# Machine-learning estimates for known or invented materials

We ran ML-r2SCAN meta-GGA on PtGe2 on In2AsP(110) and found that its interface energy is 0.62 J/m².
We ran ML-r2SCAN meta-GGA on V5Si3 on BP(001) and found that its interface energy is 1.89 J/m².